Surrogate-model predictions

β-Ga2O3 (space group C2/m), Se on O's site next to interstitial Cu
functional: estimated HSE06 hybrid DFT
binding energy (positive if they attract) (Se_O(0) + Cu_i(+1) → Se_O–Cu_i(+1)): 0.34 eV